Task: estimate the ML-r²SCAN result for a dilute In impurity in hexagonal Ti (space group P63/mmc).
Answer: heat of solution from its element -0.63 eV

Q: What does ML-r²SCAN and r²SCAN+rVV10 give for tetragonal Al1 As1 Be4 Se4 (space group I-4)?
A: The static dielectric constant is 8.1.

Task: estimate the ML-r²SCAN+rVV10 result for tetragonal Hg1 Se4 Sn1 Tl2 (space group I-42m) (at 300 kelvin).
Answer: isotopically pure lattice thermal conductivity 0.40 W/(m K)

Q: What does ML-HSE06, on the structure from r²SCANh give for orthorhombic O7 Pb2 Ra3 (space group Cmc21)?
A: The electronic permittivity in HSE06 is 4.86.